Estimated by a model fitted to DFT

film of Nb₃B₂(110) on ZnTiO₃(0001) by surrogate r2SCAN+rVV10 (remark: this method failed a lab check: work of separation) => W_sep 2.4 J m⁻²
film of HgCdTe₂(100) [zincblende (110)] on MgAl₂O₄(110) by surrogate r2SCAN+rVV10 => W_sep 0.5 J m⁻²
film of body-centered cubic W(100) on MgPd(110) by surrogate r2SCAN+rVV10 => W_sep 3.4 J m⁻²
film of Mo(111) on Sr₂NBr(10-14) by surrogate r2SCAN+rVV10 (remark: this method failed a lab check: work of separation) => W_sep 1.8 J m⁻²
film of FeRh(110) on CuGaS₂(110) by surrogate r2SCAN+rVV10 (remark: this method failed a lab check: work of separation) => W_sep 2 J m⁻²
film of Cu₂SnTe₃(121) on ZnTe(110) by surrogate r2SCAN+rVV10 (remark: this method failed a lab check: work of separation) => W_sep 0.4 J m⁻²
film of LaCuOS(001) on MgAs₄(100) by surrogate r2SCAN+rVV10 => W_sep 1.4 J m⁻²
film of Fe₃Si(110) on Sr(10-11) by surrogate r2SCAN+rVV10 => W_sep 1.8 J m⁻²
film of TiB₂(10-11) on Ir₃Ge₇(100) by surrogate r2SCAN+rVV10 => W_sep 2.7 J m⁻²
film of LaMg(110) on SrCN₂(01-12) by surrogate r2SCAN+rVV10 (remark: this method failed a lab check: work of separation) => W_sep 1.1 J m⁻²
Fm-3m Cu(100) on Pm-3m YbHg(100) by surrogate r2SCAN+rVV10 => W_sep 2.6 J m⁻²
film of Sr₃SnO(100) on polar orthorhombic ZrO₂(100) by surrogate r2SCAN+rVV10 (remark: this method failed a lab check: work of separation) => W_sep 1.8 J m⁻²
Fm-3m YSe(100) on F-43m NbFeSb(110) by surrogate r2SCAN+rVV10 (remark: this method failed a lab check: work of separation) => W_sep 1.8 J m⁻²
film of Hf₃Ge₂(100) on BaPd(010) by surrogate r2SCAN+rVV10 => W_sep 1.7 J m⁻²
film of CaTe(100) on NbRuSb(110) by surrogate r2SCAN+rVV10 => W_sep 1 J m⁻²
film of YB₂(11-20) on Ta₃S₂(010) by surrogate r2SCAN+rVV10 => W_sep 1.5 J m⁻²
Fm-3m ZrC(100) on Pnma TiSi(110) by surrogate r2SCAN+rVV10 => W_sep 1.9 J m⁻²
film of K(110) on ZnGeN₂(010) by surrogate r2SCAN+rVV10 (remark: this method failed a lab check: work of separation) => W_sep 1 J m⁻²
Ni(111) coating on Sr-ended SrZrO₃(101) by surrogate r2SCAN+rVV10 (remark: this method failed a lab check: a work of adhesion's change between two substrates) => W_sep 1.4 J m⁻²
film of Ag(100) on ScSb(100) by surrogate r2SCAN+rVV10 => W_sep 1.7 J m⁻²
film of Mg(10-11) on Pd₂B(101) by surrogate r2SCAN+rVV10 => W_sep 2.6 J m⁻²
film of Na(110) on MgMoN₂(10-10) by surrogate r2SCAN+rVV10 (remark: this method failed a lab check: work of separation) => W_sep 0.9 J m⁻²
film of Mo₃Ge(100) on Ru(0001) by surrogate r2SCAN+rVV10 => W_sep 4.4 J m⁻²
AgMg(110) coating on Mo-ended Mo₂B(001) by surrogate r2SCAN+rVV10 (remark: this method has passed no lab check, and failed one on pairs that react) => W_sep 3 J m⁻²
CoAl(110) coating on W₂C(111) by surrogate r2SCAN+rVV10 (remark: this method has passed no lab check, and failed one on pairs that react) => W_sep 3.5 J m⁻²
film of Pb(100) on LaOF(100) by surrogate r2SCAN+rVV10 (remark: this method failed a lab check: work of separation) => W_sep 0.5 J m⁻²
film of TaSi₂(0001) on AgBr(111) by surrogate r2SCAN+rVV10 (remark: this method failed a lab check: work of separation) => W_sep 1.3 J m⁻²
film of BaWO₄(001) on AgLaOS(001) by surrogate r2SCAN+rVV10 => W_sep 0.7 J m⁻²
P21/m MoTe2(001) on I-42d ZnSnP2(110) by surrogate r2SCAN+rVV10 (remark: this method failed a lab check: work of separation) => W_sep 0.3 J m⁻²
Na(110) coating on NbSi₂(11−21) by surrogate r2SCAN+rVV10 (remark: this method has passed no lab check, and failed one on pairs that react) => W_sep 1.3 J m⁻²
film of tetragonal MoO₂(001) on KLaTe₂(10-14) by surrogate r2SCAN+rVV10 (remark: this method failed a lab check: work of separation) => W_sep 1.4 J m⁻²
P4/mmm NbRu(111) on Fm-3m GdSb(100) by surrogate r2SCAN+rVV10 => W_sep 3 J m⁻²